ML-r2SCAN predicts that GdBiTe₃ in R3̄m (calculated at 300 K) has an isotopically pure lattice thermal conductivity of 1.81 W/(m K).
ML-r2SCAN predicts that CsRb₁₁Li₃Gd₃H₂₄ in Fm3̄m (calculated at 300 K) has an isotopically pure lattice thermal conductivity of 1.59 W/(m K).
ML-r2SCAN predicts that Cs₇Rb₂CdSn₄₃H₁₁ in P4̄ (calculated at 300 K) has an isotopically pure lattice thermal conductivity of 0.71 W/(m K).
ML-r2SCAN gives Ba2CeO4 in Pbam (at 300 K) an isotopically pure lattice thermal conductivity of 4.4 W/(m K).
ML-r²SCAN+rVV10 predicts that RhPS in Pbca (temperature: 300) has a mean lattice thermal conductivity with one isotope of each element at 300 K by the Boltzmann equation in r2SCAN of 39 W/(m K).
ML-r2SCAN gives MgPt4S5 in P42/m a mean lattice thermal conductivity with one isotope of each element at 300 K by the Boltzmann equation in r2SCAN of 15.0 W/(m K).
ML-r²SCAN+rVV10 predicts that Mg₅Ag₂Sb₄ in P4̄m2 (temperature: 300) has a mean lattice thermal conductivity with one isotope of each element at 300 K by the Boltzmann equation in r2SCAN of 0.74 W/(m K).
ML-r2SCAN gives CrBO₃ in Ama2 a mean lattice thermal conductivity with one isotope of each element at 300 K by the Boltzmann equation in r2SCAN of 49 W/(m K).
ML-r²SCAN+U gives ZnCo2O4 in Fd-3m (at 300 K) an isotopically pure lattice thermal conductivity of 62 W/(m K).
ML-r2SCAN gives YScTe₂SeS in P1̄ (calculated at 300 K) an isotopically pure lattice thermal conductivity of 1.31 W/(m K).
ML-r²SCAN+rVV10 predicts that Ba₄CdHg₇S₁₂ in Cc (temperature: 300) has a mean lattice thermal conductivity with one isotope of each element at 300 K by the Boltzmann equation in r2SCAN of 0.46 W/(m K).
ML-r2SCAN predicts that K₃AmSb₂O₆ in P3̄m1 has a mean lattice thermal conductivity with one isotope of each element at 300 K by the Boltzmann equation in r2SCAN of 1.91 W/(m K).
ML-r²SCAN+rVV10 gives HgZn₂Si₃As₆ in Fdd2 a mean lattice thermal conductivity with one isotope of each element at 300 K by the Boltzmann equation in r2SCAN of 4.1 W/(m K).
ML-r2SCAN gives V₂GeBi₂Se₂S₂ in P6₃/m (calculated at 300 K) an isotopically pure lattice thermal conductivity of 2.66 W/(m K).
ML-r2SCAN predicts that AcRhH₆ in R3̄m (calculated at 300 K) has an isotopically pure lattice thermal conductivity of 8.6 W/(m K).
ML-r2SCAN predicts that CuPtIrS₄ in Imma has a mean lattice thermal conductivity with one isotope of each element at 300 K by the Boltzmann equation in r2SCAN of 19.1 W/(m K).
ML-r²SCAN+rVV10 gives TlSc₅S₈ in C2/m a mean lattice thermal conductivity with one isotope of each element at 300 K by the Boltzmann equation in r2SCAN of 1.43 W/(m K).
ML-r2SCAN gives ordered ZnTe₀.₇₅Se₀.₂₅ in R3m a mean lattice thermal conductivity with one isotope of each element at 300 K by the Boltzmann equation in r2SCAN of 11.0 W/(m K).
ML-r2SCAN predicts that K₂MgSiO₄ in Pc has a mean lattice thermal conductivity with one isotope of each element at 300 K by the Boltzmann equation in r2SCAN of 1.54 W/(m K).
ML-r²SCAN+rVV10 gives Tl2Y2PaS6 in C2/m (at 300 K) an isotopically pure lattice thermal conductivity of 1.47 W/(m K).
ML-r²SCAN+U predicts that CaY2Mn2Cd2O9 in P2/c (at 300 K) has an isotopically pure lattice thermal conductivity of 3.01 W/(m K).
ML-r2SCAN gives SrH₂ in Pnma (calculated at 300 K) an isotopically pure lattice thermal conductivity of 9.3 W/(m K).
ML-r2SCAN predicts that Mg₂Ta₂AgSe₆ in P1̄ has a mean lattice thermal conductivity with one isotope of each element at 300 K by the Boltzmann equation in r2SCAN of 1.07 W/(m K).
ML-r²SCAN+rVV10 predicts that MgIn₂SnP₄ in I4̄2m has a mean lattice thermal conductivity with one isotope of each element at 300 K by the Boltzmann equation in r2SCAN of 26.1 W/(m K).
ML-r²SCAN+rVV10 predicts that ordered Hg₀.₅Zn₀.₅O in Ibam has a mean lattice thermal conductivity with one isotope of each element at 300 K by the Boltzmann equation in r2SCAN of 8.3 W/(m K).
ML-r²SCAN+rVV10 predicts that SrPtCl₆ in R3̄m (calculated at 300 K) has an isotopically pure lattice thermal conductivity of 0.86 W/(m K).
ML-r2SCAN gives LaYAl₂O₆ in R32 (calculated at 300 K) an isotopically pure lattice thermal conductivity of 6.3 W/(m K).
ML-r²SCAN+rVV10 predicts that CsScCdSe3 in Cmcm has a mean lattice thermal conductivity with one isotope of each element at 300 K by the Boltzmann equation in r2SCAN of 1.33 W/(m K).
ML-r²SCAN+U gives Mg30MnAlO32 in P4/mmm (at 300 K) an isotopically pure lattice thermal conductivity of 25.0 W/(m K).
ML-r2SCAN gives ZnInAlSb₂Te in Cm (temperature: 300) a mean lattice thermal conductivity with one isotope of each element at 300 K by the Boltzmann equation in r2SCAN of 8.6 W/(m K).
ML-r²SCAN+rVV10 gives Ag2CdSnTe4 in I-42m (temperature: 300) a mean lattice thermal conductivity with one isotope of each element at 300 K by the Boltzmann equation in r2SCAN of 0.98 W/(m K).
ML-r2SCAN predicts that K₂Ni₃S₄ in Fmmm (calculated at 300 K) has an isotopically pure lattice thermal conductivity of 2.75 W/(m K).